Surrogate-model predictions

Pd$_{16}$S$_7$(110) [I$\bar{4}$3m] with a Fe(110) [Im$\bar{3}$m] overlayer by ML-predicted r²SCAN+rVV10 => separation work 3.45 J/m²
Cu$_2$SiSe$_3$(010) [Cc] with a Sb$_2$S$_3$(100) [Pnma] overlayer by ML-predicted r²SCAN+rVV10 => separation work 0.33 J/m²
P63mc ZnS(0001)A [4H polytype] on Fm-3m BaF2(111) by ML-predicted r²SCAN+rVV10 => separation work 0.55 J/m²
Fm-3m NaBr(110) on Ia-3 Mg3P2(110) by ML-predicted r²SCAN+rVV10 => separation work 0.77 J/m²
Sb$_2$TeSe$_2$(0001) [R3m] with a ScS(100) [Fm$\bar{3}$m] overlayer by ML-predicted r²SCAN+rVV10 (remark: this method failed a lab check: work of separation) => separation work 0.57 J/m²
Rb$_2$PtS$_2$(011) [Immm] with a TaIrTe$_4$(001) [Pmn2$_1$] overlayer by ML-predicted r²SCAN+rVV10 (remark: this method failed a lab check: work of separation) => separation work 0.37 J/m²
F-43m NbRuSb(110) on Fm-3m MgS(100) by ML-predicted r²SCAN+rVV10 => separation work 1.05 J/m²
I4/mmm MoSi2(001) on Im-3m Fe(110) by ML-predicted r²SCAN+rVV10 => separation work 4.48 J/m²
AgAuF$_4$(110) [I4/mcm] with a CrB(111) [Cmcm] overlayer by ML-predicted r²SCAN+rVV10 (remark: this method failed a lab check: work of separation) => separation work 1.36 J/m²
TiAl(101) coating on Mg-terminated MgB$_2$(0001) (aluminium diboride structure) by ML-predicted r²SCAN+rVV10 (remark: this method has passed no lab check, and failed one on pairs that react) => ideal work of separation (W$_{sep}$) 2.39 J/m²
TlCl(110) [Pm$\bar{3}$m] with a ZrN(100) [Fm$\bar{3}$m] overlayer by ML-predicted r²SCAN+rVV10 (remark: this method failed a lab check: work of separation) => separation work 0.99 J/m²
BaPdS$_2$(010) [Cmcm] with a Nb$_{21}$S$_8$(100) [I4/m] overlayer by ML-predicted r²SCAN+rVV10 (remark: this method failed a lab check: work of separation) => separation work 1.92 J/m²
Cmce Ga(100) on P63mc ZnS(0001)A by ML-predicted r²SCAN+rVV10 (remark: this method failed a lab check: work of separation) => separation work 0.93 J/m²
CsAu(110) [Pm$\bar{3}$m] with a MgB$_2$(10$\bar{1}$0) [P6/mmm] overlayer by ML-predicted r²SCAN+rVV10 (remark: this method failed a lab check: work of separation) => separation work 1.24 J/m²
CaTi$_2$O$_4$(021) [Cmcm] with a ZrC(100) [Fm$\bar{3}$m] overlayer by ML-predicted r²SCAN+rVV10 => separation work 2.52 J/m²
Ba$_3$MgNb$_2$O$_9$(0001) [P$\bar{3}$m1] with a NbTe$_2$(20$\bar{1}$) [C2/m] overlayer by ML-predicted r²SCAN+rVV10 (remark: this method failed a lab check: work of separation) => separation work 0.55 J/m²
GaF$_3$(01$\bar{1}$2) [R$\bar{3}$c] with a Ga$_2$O$_3$(10$\bar{1}$1) [R$\bar{3}$c] overlayer by ML-predicted r²SCAN+rVV10 => separation work 1.16 J/m²
AlGaAs$_2$(100) [P$\bar{4}$m2] [zincblende (110)] with a KHoS$_2$(10$\bar{1}$4) [R$\bar{3}$m] overlayer by ML-predicted r²SCAN+rVV10 => separation work 0.74 J/m²
CaAl$_4$O$_7$(100) [C2/c] with a GeO$_2$(101) [P4$_2$/mnm] overlayer by ML-predicted r²SCAN+rVV10 => separation work 0.96 J/m²
Fm-3m K2O(110) on P-4m2 AlInP2(112) [zincblende (110)] by ML-predicted r²SCAN+rVV10 => separation work 1.31 J/m²
AgScSe$_2$(10$\bar{1}$4) [P$\bar{3}$m1] with a Hf$_2$Te(001) [C2/m] overlayer by ML-predicted r²SCAN+rVV10 (remark: this method failed a lab check: work of separation) => separation work 0.99 J/m²
Fm-3m YH2(111) on I4/mmm SrGa4(112) by ML-predicted r²SCAN+rVV10 => separation work 1.33 J/m²
V$_3$Si(100) [Pm$\bar{3}$n] with a NbAs$_2$(001) [C2/m] overlayer by ML-predicted r²SCAN+rVV10 => separation work 4 J/m²
Mg$_2$SiO$_4$(100) [Pnma] with a Ca$_2$Si(100) [Pnma] overlayer by ML-predicted r²SCAN+rVV10 => separation work 1.43 J/m²